Estimated by a model fitted to DFT

Calculations on Sc on In's site next to Si on O's site in bixbyite In2O3 (Ia-3) with ML-HSE06 yield a binding energy (positive if they attract) (between neutral defects) of 0.17 eV. With ML-estimated HSE06, we obtain for the Na_Hf–S_O complex in monoclinic hafnium oxide (P2_1/c) a binding energy (positive if they attract) (between neutral defects) of 4.44 eV.